Machine-learning estimates, not calculations

Fm-3m Ag(111) on Fd-3m Bi2Ru2O7(110) was studied in ML-estimated r2SCAN+rVV10, where its ideal work of separation (W_sep) equals 1.36 J m⁻².

Fm-3m Au(111) on R-3m Th3N4(0001) was studied in ML-estimated r2SCAN+rVV10 (remark: this method failed a lab check: work of separation), where its ideal work of separation (W_sep) equals 1.38 J m⁻².

Within ML-estimated r2SCAN+rVV10, Ta(110) on YTaO4(−111) (M′-fergusonite structure) (remark: this method failed a lab check: a work of adhesion's change between two substrates) is found to have a separation work of 1.97 J m⁻².

Within ML-estimated r2SCAN+rVV10, P6222 NbGe2(0001) on Pm-3m YZn(100) is found to have an ideal work of separation (W_sep) of 2.97 J m⁻².